hexagonal CdSe (101̄0)/LaCuOSe (100) heterostructure | ML-r2SCAN+rVV10 with HSE06 band edges | valence band offset (CdSe relative to LaCuOSe) -0.78 eV
R3m ZrCl2(0001) on Cmc21 ZrGeTe4(010) | ML-r2SCAN+rVV10 with HSE06 band edges | valence band offset (ZrCl₂ relative to ZrGeTe₄) 0.06 eV
Imma Zn2SnO4(010) [spinel (110)] on F-43m LiZnP(110) | ML-r2SCAN+rVV10 with HSE06 band edges | valence band offset (Zn₂SnO₄ relative to LiZnP) -2.31 eV
hexagonal BN (0001)/Na₂S (111) heterostructure, fit 2 | ML-r2SCAN+rVV10 with HSE06 band edges | valence band offset (BN relative to Na₂S) -2.06 eV
PbS (100)/SrSnO₃ (010) heterostructure | ML-r2SCAN+rVV10 with HSE06 band edges | valence band offset (PbS relative to SrSnO₃) 2.67 eV
Si₃Ge (210) [diamond structure (310)]/trigonal SiO₂ (101̄0) heterostructure | ML-r2SCAN+rVV10 with HSE06 band edges | valence band offset (Si₃Ge relative to SiO₂) 4.33 eV
CaZn₂As₂ (101̄1)/SrZn₂As₂ (0001) heterostructure | ML-r2SCAN+rVV10 with HSE06 band edges | valence band offset (CaZn₂As₂ relative to SrZn₂As₂) 0.27 eV
CaZrO₃ (100)/SnSe (010) [Cmcm] heterostructure | ML-r2SCAN+rVV10 with HSE06 band edges | valence band offset (CaZrO₃ relative to SnSe) -3.55 eV
Ta₃N₅ (001)/SiB₃ (100) heterostructure, fit 2 | ML-r2SCAN+rVV10 with HSE06 band edges | valence band offset (Ta₃N₅ relative to SiB₃) -0.97 eV
Zn₃P₂ (100)/WSe₂ (0001) heterostructure | ML-r2SCAN+rVV10 with HSE06 band edges | valence band offset (Zn₃P₂ relative to WSe₂) 0.44 eV
KF (100)/Si₃Ge (112) [diamond structure (110)] heterostructure | ML-r2SCAN+rVV10 with HSE06 band edges | valence band offset (KF relative to Si₃Ge) -5.03 eV
RbTmS₂ (0001)/CuGaSe₂ (103) heterostructure, fit 2 | ML-r2SCAN+rVV10 with HSE06 band edges (remark: 4f levels left out) | valence band offset (RbTmS₂ relative to CuGaSe₂) 0.68 eV
NaCl (100)/ZnO (0001)A heterostructure | ML-r2SCAN+rVV10 with HSE06 band edges | valence band offset (NaCl relative to ZnO) -1.49 eV
BiOBr (001)/SiO₂ (001) [P4₁2₁2] heterostructure | ML-r2SCAN+rVV10 with HSE06 band edges | valence band offset (BiOBr relative to SiO₂) 1.19 eV
Rb₂HgO₂ (101)/tetragonal ZrO₂ (001) heterostructure | ML-r2SCAN+rVV10 with HSE06 band edges | valence band offset (Rb₂HgO₂ relative to ZrO₂) 3.59 eV
ScAuSn (110)/WO₃ (001) heterostructure | ML-r2SCAN+rVV10 with HSE06 band edges | valence band offset (ScAuSn relative to WO₃) 2.45 eV